Machine-learning estimates, not calculations

Compound  Functional  Remark  Work of separation [J m⁻²]
Ti(0001)/HfO2(110) (polar orthorhombic hafnia structure)  surrogate r2SCAN+rVV10  this method failed a lab check: a work of adhesion's change between two substrates  2.7
film of Cu3Al(100) on ErMg(111)  surrogate r2SCAN+rVV10  -  2.7
film of AgCl(100) on Ba2TiO4(001)  surrogate r2SCAN+rVV10  -  0.9
film of rock-salt NbN(100) on TiAlN2(001) [rock salt (100)]  surrogate r2SCAN+rVV10  -  1.5
film of FeGa3(001) on MgSe(100)  surrogate r2SCAN+rVV10  -  0.6
film of WTe2(001) on Ag3Sn(001)  surrogate r2SCAN+rVV10  -  0.6
CuAu(101) on PbWO4(101) (scheelite structure)  surrogate r2SCAN+rVV10  this method failed a lab check: a work of adhesion's change between two substrates  0.6
Zr(0001)/Si-terminated Mo3Si(110) (A15 type)  surrogate r2SCAN+rVV10  this method has passed no lab check, and failed one on pairs that react  4.1
film of ZrSi(010) on TiC(100)  surrogate r2SCAN+rVV10  -  2.3
Pm-3n Mo3Si(100) on P21/c Pd7Se2(001)  surrogate r2SCAN+rVV10  -  4.1
film of cubic ZnS(110) on Cs2ZrCl6(110)  surrogate r2SCAN+rVV10  -  0.3
film of Ti3B4(001) on Ti(10-10)  surrogate r2SCAN+rVV10  -  3.9
film of Hf2Si(101) on NiBr2(0001)  surrogate r2SCAN+rVV10  this method failed a lab check: work of separation  0.6
film of Sr2Ge(010) on Li2Te(111)  surrogate r2SCAN+rVV10  -  0.7
film of Cu(111) on CoPt(100)  surrogate r2SCAN+rVV10  -  3.7
I4/mmm Pa(101) on P2/c ScNbO4(110)  surrogate r2SCAN+rVV10  this method failed a lab check: work of separation  2.7
film of Cu2ZnSiS4(110) on YPO4(110)  surrogate r2SCAN+rVV10  -  0.7
film of Co2B(110) on Cu(110)  surrogate r2SCAN+rVV10  -  4.1
film of Nb3Ge(110) on RbH(110)  surrogate r2SCAN+rVV10  this method failed a lab check: work of separation  1
P4/mmm TiAl(110) on I4/mcm CuAl2(101)  surrogate r2SCAN+rVV10  -  2.8
Cc Cu2SnS3(010) on Cc Cu2GeS3(010)  surrogate r2SCAN+rVV10  -  1.3
film of HfGe2(001) on TaRu(111)  surrogate r2SCAN+rVV10  -  3.7
film of Ag2BaGeS4(001) on BeSiN2(010)  surrogate r2SCAN+rVV10  -  1.1
Fm-3m Au(110) on Im-3 IrAs3(110)  surrogate r2SCAN+rVV10  this method failed a lab check: work of separation  2
film of CrO2(100) on LuNiSb(100)  surrogate r2SCAN+rVV10  this method failed a lab check: work of separation  2.6
Fm-3m ZrN(100) on P6222 NbGe2(0001)  surrogate r2SCAN+rVV10  -  2.2
film of Pd(111) on HfSiS(001)  surrogate r2SCAN+rVV10  -  1.9
film of ZrH2(101) on ScAl3(100)  surrogate r2SCAN+rVV10  -  2.4
film of PtSi(100) on SiSe2(010)  surrogate r2SCAN+rVV10  this method failed a lab check: work of separation  0.4
Fm-3m Pb(110) on P21/c As2Se3(010)  surrogate r2SCAN+rVV10  this method failed a lab check: work of separation  0.4
F-43m NiMnSb(110) on F-43m GaAs(100)  surrogate r2SCAN+rVV10  this method failed a lab check: work of separation  1.8
film of Cu(100) on HoTl(110)  surrogate r2SCAN+rVV10  -  2.7